Machine-learning estimates, not calculations

## monoclinic CoGe(110)/rock-salt PaN(100)
ML-r2SCAN+rVV10 results
work of separation: 3.1 J/m²